These calculated values have been blurred a little, so none is exact.

The approximate r2SCAN activation barrier for 3D migration (upper bound) for $\mathrm{La_{i}}$ migration in Al$_{2}$O$_{3}$ (aluminum(III) oxide) (C2/m, #12, θ-phase, q = +3) is 3.23 eV.
Based on approximate r2SCAN, the activation barrier for 3D migration (upper bound) for $\mathrm{Ta_{i}}$ migration in MoS$_{2}$ (moly disulfide) (P6$_{3}$/mmc, #194, bulk 2H, q = 0, unpaired electrons: 5) (remark: In r2SCAN a form with the displaced host atom further from the guest, or the host further rearranged, lies up to 0.6 eV below the lowest compact form; If the spin changes on the way, to 1 unpaired electrons, the barrier in r2SCAN could be as low as 1.76 eV; If the spin changes on the way, to 3 unpaired electrons, the barrier in r2SCAN could be as low as 1.78 eV) is estimated at 3.69 eV.
As for Hf migration by the vacancy mechanism in Ga2O3 (C2/m, β-phase, on Ga's site, paired with a vacancy of Ga, charge -2) (remark: r2SCAN's barrier changed by -0.35 eV from the smaller supercell to the larger, so it may not be converged in the cell's size), the activation barrier for 3D migration (upper bound) with approximate r2SCAN comes out at about 3.64 eV.
The approximate r2SCAN activation barrier for 3D migration (upper bound) for $\mathrm{Cr_{i}}$ migration in SiC (carborundum) (P6$_{3}$mc, #186, 4H, q = 0) (remark: At the highest saddle the closed shell isn't the lowest electronic state; If the spin changes on the way, to 2 unpaired electrons, the barrier in r2SCAN in the smaller cell could be as low as 3.01 eV; If the spin changes on the way, to 4 unpaired electrons, the barrier in r2SCAN could be as low as 2.60 eV; If the spin changes on the way, to 4 unpaired electrons, the barrier in HSE06 could be as low as 2.50 eV) is about 5.1 eV.
At the approximate r2SCAN level, the activation barrier for 3D migration (upper bound) for $\mathrm{Na_{i}}$ migration in La$_{2}$O$_{3}$ (lanthanum sesquioxide) (P-3m1, #164, hexagonal, q = +1) is 2.9 eV.
Within approximate r2SCAN, the activation barrier for 3D migration (upper bound) for vacancy-assisted diffusion of substitutional Zn on Al sites in Al$_{2}$O$_{3}$ (aluminum(III) oxide) (R-3c, #167, corundum, q = -4) (remark: The guest and the vacancy have formal charges of one sign, so they may repel, and be kept together only by the definition) comes to about 2.70 eV.
